At the ML-HSE06 hybrid DFT level, Cs₆Ga₃AsSe₄F₁₀ in Amm2, orthorhombic shows a predicted bandgap of 3.2 eV.
According to ML-HSE06 hybrid DFT, NiRh(PO₄)₂ in P2₁/m, monoclinic has a predicted bandgap of 0.6 eV.
According to ML-HSE06 hybrid DFT, Rb₃Rh₂Br₉ in P6₃/mmc, hexagonal has a predicted bandgap of 2.5 eV.
According to ML-HSE06 hybrid DFT, CuInZrSe₃ in P1̄, triclinic has a predicted bandgap of 0.9 eV.
According to ML-DD-r2SCANH with spin-orbit coupling, Rb₂PbCdS₄ in I4̄2m, tetragonal has a predicted bandgap of 3.0 eV.
At the ML-HSE06 hybrid DFT level, Mg₃NiSb in P4/nmm, tetragonal shows a predicted bandgap of 0.0 eV.
At the ML-HSE06 hybrid DFT level, GdBi₃O₆ in P2/c, monoclinic shows a predicted bandgap of 3.1 eV.
At the ML-GW (G₀W₀@r2SCAN) level, GaAl3P4 in P-43m shows a predicted bandgap of 2.6 eV.
According to ML-HSE06 hybrid DFT, RbLiIn₂Te₄ in C2/c, monoclinic has a predicted bandgap of 2.0 eV.
At the ML-HSE06 hybrid DFT level, CsPbPS₄ in Pnma, orthorhombic shows a predicted bandgap of 3.2 eV.
According to ML-HSE06 hybrid DFT, GaScLaO7 in P-3 has a predicted bandgap of 2.5 eV.
At the ML-HSE06 hybrid DFT level, Cs₁₂Ga₅Ge₇H₄₁ in P2₁, monoclinic shows a predicted bandgap of 3.9 eV.
At the ML-HSE06 hybrid DFT level, La₃MgPt₂S₉ in P3̄m1, trigonal shows a predicted bandgap of 0.0 eV.
According to ML-HSE06 hybrid DFT, BaSrSn₂Se₄ in P2/m, monoclinic has a predicted bandgap of 1.7 eV.
At the ML-HSE06 hybrid DFT level, InTi₇Si₈O₂₈ in C2, monoclinic shows a predicted bandgap of 2.1 eV.
At the ML-HSE06 hybrid DFT level, K₄SrP₂ in R3̄m, rhombohedral shows a predicted bandgap of 1.3 eV.
According to ML-HSE06 hybrid DFT, Ba2ReF8 in C2/m has a predicted bandgap of 3.9 eV.
At the ML-HSE06 hybrid DFT level, K3InCl4F2 in P1 shows a predicted bandgap of 5.4 eV.
According to ML-HSE06 hybrid DFT, Nb₆Al₉PdRhAu₁₂ in P1, triclinic has a predicted bandgap of 0.0 eV.
According to ML-HSE06 hybrid DFT, TaZr2Ru2CuPbSn in R3m has a predicted bandgap of 0.7 eV.
According to ML-HSE06 hybrid DFT, CsRbSc₂O₄ in P4mm, tetragonal has a predicted bandgap of 4.9 eV.
According to ML-HSE06 with spin-orbit coupling, Ag₂HgSiTe₂Se₂ in C2, monoclinic has a predicted bandgap of 0.9 eV.
At the ML-HSE06 hybrid DFT level, palladium sulfide in R3̄, rhombohedral shows a predicted bandgap of 0.4 eV.
At the ML-HSE06 hybrid DFT level, Be2Zn4Hg3Se3S6 in I222 shows a predicted bandgap of 2.1 eV.
According to ML-HSE06 hybrid DFT, C₂₀H₈InBi₁₂ in P1̄, triclinic has a predicted bandgap of 0.0 eV.
At the ML-HSE06 hybrid DFT level, P₁₆H₁₂N₂KO₅ in P1̄, triclinic shows a predicted bandgap of 2.9 eV.
At the ML-HSE06 hybrid DFT level, RbKAu₂S₂ in Amm2, orthorhombic shows a predicted bandgap of 2.9 eV.
According to ML-HSE06 hybrid DFT, BaNdGaO₄ in I4mm, tetragonal (remark: 4f levels left out) has a predicted bandgap of 4.6 eV.
According to ML-DD-r2SCANH with spin-orbit coupling, Cu₂MgGeSeS₃ in Cm, monoclinic has a predicted bandgap of 2.0 eV.
According to ML-HSE06 hybrid DFT, Cd₂Ga₄O₉ in C2/c, monoclinic has a predicted bandgap of 3.2 eV.
According to ML-HSE06 hybrid DFT, calcium tungstate in Cmc2₁, orthorhombic has a predicted bandgap of 3.8 eV.
According to ML-HSE06 hybrid DFT, EuRu2Ga2C in P4/mmm has a predicted bandgap of 0.0 eV.